Crystal  Space group  Case  Functional  Remark  Result
Cu₂S(100) (P4₃2₁2) with a HfSi₂(010) (Cmcm) overlayer  -  -  ML-r2SCAN+rVV10 with HSE06 band edges  this method failed a lab check  Ec − EF at the interface 0.57 eV
La₃Ni₂Ge₃SbAu₂  P-4, No. 81  -  ML-r²SCAN  -  ΔHf -0.82 eV atom⁻¹
1L SnS/Cu(100) interface  -  -  ML-r2SCAN+rVV10 with HSE06 band edges  this method failed a lab check  Ec − EF at the interface 0.76 eV
thorium titanium oxide (ThTiO₄)  I4₁/a, No. 88  temperature: 300  ML-r²SCAN  -  average lattice thermal conductivity κL at room temperature without isotope scattering (Boltzmann transport equation, r2SCAN) 5.7 W/(m K)
calcium palladium germanide (Ca₂Pd₆Ge)  P-3m1, No. 164  -  ML-r²SCAN  -  K0 113 GPa
Rh  Fm-3m  dilute Sb solute  ML-r²SCAN  -  solution energy referenced to the solute's elemental chemical potential -0.50 eV
potassium barium plutonium fluoride (K₂BaPuF₈)  I-4m2, No. 119  -  ML-r²SCAN  -  CBM effective mass 36 m0
Ga2O3  P-3m1  O migration by the vacancy mechanism, charge: -2, path: the easiest  ML-r2SCAN on a learned potential's paths  -  migration barrier Em 1.07 eV
amorphous 64TeO₂-36HfO₂ (mol%)  -  -  ML-r²SCAN  a learned potential made the glass  static dielectric constant ε0 17.1
diarsenic trioxide  C2/m, No. 12  oxygen-on-arsenic antisite (OAs), in the growth that favours it most  ML-r2SCAN+rVV10 with HSE06 band edges  further charges may be stable  defect formation energy at mid-gap 2.54 eV
strontium perchlorate  P2₁/c, No. 14  (010) face, from the bulk band edges  ML-r²SCAN  -  valence band maximum below the vacuum level 9.07 eV
barium copper palladium fluoride (BaCuPdF₆)  C2, No. 5  -  ML-r2SCAN+U  -  ΔHf -2.52 eV atom⁻¹